Crystal, Symmetry, Method, Birefringence at 589 nm
monoclinic Ba2Sr(VO)2(PO4)4, "Pc, monoclinic", ML-r2SCAN shifted to the HSE06 gap, 0.068